Estimated by a model fitted to DFT

crystal  functional  remark  interfacial work of separation [J m-2]
trigonal BeF2(10-10)/tetragonal HfO2(100) interface  ML-estimated r2SCAN+rVV10  -  1.54
α2-Ti3Al(0001)/orthorhombic Ag3Sn(001) interface  ML-estimated r2SCAN+rVV10  -  2.92
face-centered cubic Ni(100)/orthorhombic KO(110) interface  ML-estimated r2SCAN+rVV10  this method failed a lab check: work of separation  0.86
cubic Ba2MgWO6(100)/cubic GeTe(110) interface  ML-estimated r2SCAN+rVV10  -  0.76